Estimates from a network trained on simulations for known or invented materials (not calculations).

SrHfO₃(001)/YScO₃(001) junction, coincidence cell 2 by ML-r²SCAN+rVV10 with HSE06 band edges -> valence band offset ΔEv (positive if lower in YScO₃) -0.52 eV
Y₂Tl₃V₂₄Sn₆Ir₂ (Pmmm) by ML-r2SCAN -> plasma energy ħω_p 1.50 eV
YF₃(010)–Li(110) interface by ML-r²SCAN+rVV10 (remark: this method failed a lab check) -> work of separation W_sep 0.47 J/m²
NiSe₂O₇ (C2/c) by ML-r²SCAN+U -> CBM effective mass 0.60 mₑ
NaNO (P2₁/c), Cl_O by ML-HSE06 (remark: further charges may be stable) -> (+/0) defect level above the top of the valence band 1.50 eV
Ni3Sn4 on diamond(001) by ML-r2SCAN -> interfacial energy 4.23 J/m²
Sr₂GaAlS₅ (Cmc2₁), Mg_Ga by ML-r²SCAN+rVV10 with HSE06 band edges (remark: further charges may be stable) -> (0/-) defect level above the top of the valence band 0.68 eV
manganese tantalate (P-1), vacancy-mediated oxygen self-diffusion, ion charge: -2, path: the easiest by ML-r²SCAN on a learned potential's paths -> migration barrier Em 0.96 eV
La₄Ag₃Fe (Pmm2) by ML-r2SCAN -> rigidity modulus 12.0 GPa
Ga₃YO₆(100) surface (P2₁/m) by an ML model of the study of adsorption in HSE06 (starting from r²SCAN's structures) -> ΔE_H* (HSE06) 1.22 eV
RbNd2AgS4 (Cmcm), (130) surface by ML-r²SCAN+rVV10 -> specific surface energy 0.61 J/m²
SrCaZr₄Rh₄(011) surface (Immm) by ML-r2SCAN -> vacuum work function 2.82 eV
CaAs₂Se₄(02-21) surface (R-3m) by ML-r2SCAN -> IP 5.09 eV
Rh4Pt3Cu (P-6m2) by ML-r2SCAN -> ρ(300 K) 14.8 μΩ-cm
Fm-3m CaO(100) on Pm-3m PbTiO3(100), fit 2 by ML-r²SCAN+rVV10 with HSE06 band edges -> valence band offset ΔEv (positive if lower in PbTiO₃) -0.50 eV
Mn₇Fe (P4/mmm), vacancy-mediated iron self-diffusion, path: the easiest by ML-r²SCAN on a learned potential's paths -> migration barrier Em 1.18 eV
MgMnAlAg (I-4m2) by ML-r2SCAN -> predicted band gap 0.00 eV
Hf₈Zr₇SbO₃₂ (Cmm2), neutral V_O, O-rich regime by ML-r2SCAN -> defect formation energy 3.92 eV
Ta₂Co₄Sb₂MoO₁₅ (P2₁) by ML-r2SCAN -> formation energy from the elements -1.95 eV per atom
monolayer GaTe on NiSi2(110) by ML-r²SCAN+rVV10 -> rigid work of separation 0.34 J/m²
ZnSn₂Y₃ (P4/mmm) by ML-r2SCAN -> predicted band gap 0.00 eV
a-HfO₂-TiO₂-SiO₂ (34 mol% TiO₂ and 24 mol% SiO₂, balance HfO₂) by ML-r²SCAN+rVV10 (remark: a learned potential made the glass) -> mass density 5.82 g/cc
Fm-3m Cu(100) on Fm-3m NaI(110), fit 3 by ML-r²SCAN+rVV10 (remark: this method failed a lab check) -> work of separation W_sep 0.59 J/m²
Zr₂TaC₂ (Fddd), neutral V_Zr, Zr-rich regime by ML-r2SCAN -> defect formation energy 5.58 eV